1. Cl3TaYb in R-3, No. 148: ML-r2SCAN+rVV10 bulk modulus B0 29.5 GPa
2. cubic YB12(111)/tetragonal KN3(112) stack: ML-r2SCAN+rVV10 (remark: this method failed a lab check) work of separation (WoS) 1.00 J m-2
3. Hf5Sc10Co3N18 in Fmm2: ML-DFT (r2SCAN) G-modulus 141 GPa
4. CdGeRb2Se4 in C2, No. 5: ML-hybrid DFT (HSE06) estimated energy band gap 2.80 eV
5. ZrSi/AlGaN2(10-10): ML-DFT (r2SCAN) interfacial energy γ 1.11 J m-2
6. Co2Si/Si(100), with segregated Sb: ML-r2SCAN with HSE06 band edges (remark: this method failed a lab check) n-type SBH 0.45 eV
7. Ag2BeS4Sn in I-4, No. 82, F-on-S substitution: ML-r2SCAN with HSE06 band edges (remark: further charges may be stable) (+/0) thermodynamic transition level above the valence band edge 0.93 eV
8. a-YSiCaOx (Y:Si:Ca = 50:38:12): ML-DFT (r2SCAN) (remark: a learned potential made the glass) formation energy -3.44 eV per atom
9. crystalline V3MoN4/a-HfO2: ML-DFT (r2SCAN) (remark: a learned potential made the glass) ideal work of separation with unrelaxed surfaces 1.84 J m-2
10. Sc/CdTe(110): ML-DFT (r2SCAN) interfacial energy γ -1.24 J m-2
11. Lu16MgHg4Te8O43 in C2/c: ML-DFT (r2SCAN) effective mass of holes 4.4 mₑ
12. β-(In0.125Ga0.875)2O3/β-(Al0.75In0.25)2O3 heterojunction, coherently strained to (010)-oriented β-In0.25Ga1.75O3: an ML model of a dielectric-dependent hybrid + spin-orbit coupling (remark: this method failed a lab check) valence band step from the second layer to the first layer 0.19 eV